A fitted model's guesses for possibly hypothetical materials (not first-principles results):

Crystal, Space group, Case, Functional, Remark, Result
CaVSiO4, Pnma, 300 K, ML-r2SCAN, -, isotopically pure lattice thermal conductivity 9 W/(m K)
"GaAs1−xSbx (x = 0.125)/Hg0.375Zn0.625S0.6875Se0.25Te0.0625 interface, coherently strained to (001)-oriented GaAs", -, -, ML-HSE06 + spin-orbit coupling, this method failed a lab check, electron barrier from the first layer into the second -0.5 eV
GaNb2B4, Immm, -, ML-r2SCAN, -, plasma frequency 4.8 eV
VO2F·H2O, P2_1, -, ML-HSE06, -, predicted band gap 3.7 eV